Rough figures, taken from calculations and perturbed at random.

What does approximate HSE give for the transition level above valence band (0/-1) of the C–Zr complex (C_O–Zr_Si) in quartz (silicon dioxide) (P3221) (remark: C_O–Zr_Si(-1) has rearranged away from the named sites)? about 4.11 eV.
In this work, the unrelaxed work of separation for crystalline IrRu on amorphous ZrO2, interfacial oxygen 2 nm⁻² (remark: a learned potential made the glass) at the approximate r²SCAN level is 2.6 J/m².
The approximate r²SCAN functional places the partition energy (inside Al0.25Ga0.75As less inside GaAs) for interfacial Cd occupying Al or Ga lattice sites in the Al0.25Ga0.75As/GaAs(001) heterostructure (1.56×10¹⁴/cm²) at about 0.1 eV.
The approximate HSE number for the binding energy (positive if they attract) (Ga_As(-2) + S_As(+1) → Ga_As–S_As(-1)) of the Ga–S complex (Ga_As–S_As) in GaAs (gallium(III) arsenide) is about 0.45 eV.
At the approximate HSE level, the transition level above valence band (0/-2) for Sr on Hf's site next to Ti on Hf's site in monoclinic HfO2 (P21/c) (remark: the host may rearrange around Sr_Hf–Ti_Hf(0)) is about 1.50 eV.
In approximate r²SCAN+rVV10 with HSE06 band edges, the conduction offset (film less substrate) associated with the Ge2Sb2Te5(0001) (P-3m1)/GeO2(100) (P42/mnm) interface is 0.3 eV.
The approximate r²SCAN+rVV10 with HSE06 band edges functional places the valence offset (film less substrate) for the SrNb2O6(101) (P21/c)/MgF2(101) (P42/mnm) interface at 2.24 eV.
Using approximate r²SCAN, we find that the migration barrier (in all three dimensions) for migration of the Ag interstitial in bixbyite indium(III) oxide (1+ charge state) is about 1.24 eV.
Approximate r²SCAN+rVV10 predicts the unrelaxed work of separation for the ML GeS/Ti(0001) interface (remark: the sheet didn't stay whole) to be 4.6 J/m².
The approximate r²SCAN data give the upper bound on the migration barrier (in all three dimensions) for migration of the Be interstitial in AlN (aluminum nitride) (2+ charge state) (remark: The lowest form's or the saddle's largest moves, in the smaller cell and then in HSE06, add up to over 0.8 Å, so HSE06's value is less sure) as about 1.6 eV.
Estimated segregation energy (from the interior of Si) for O in an interfacial interstitial site of the Ge-on-Si(110) heterostructure (1.59×10¹⁴/cm²) (approximate r²SCAN): about 0.00 eV.
Within approximate HSE, the binding energy (positive if they attract) (Sc_Zr(-1) + Ti_Zr(0) → Sc_Zr–Ti_Zr(-1)) for the Sc–Ti complex (Sc_Zr–Ti_Zr) in monoclinic zirconium dioxide (P21/c) comes to about 0.09 eV.
Evaluating the conduction offset (film less substrate) for the HfO2(001) (Pbca)/ZnO(10-10) (P63mc) interface with approximate r²SCAN+rVV10 with HSE06 band edges gives 1.87 eV.
Within approximate HSE, the binding energy (positive if they attract) (between neutral defects) for Ge on Si's site next to interstitial Cu in diamond cubic Si (Fd-3m) comes to about -0.04 eV.
This section concerns aluminum occupying Ge or Si lattice sites at the interface of Si0.75Ge0.25 on (001)-oriented silicon (1.69×10¹⁴/cm²) (remark: the alloy is an ordered stand-in), whose segregation energy (from the interior of Si0.75Ge0.25) in approximate HSE is about 0.0 eV.
If you need the hole barrier for NbP(103) (I41md)/YOF(0001) (R-3m) (remark: this method failed a lab check: a barrier's change between two metals on one substrate), approximate r²SCAN+rVV10 with HSE06 band edges gives 3.8 eV.
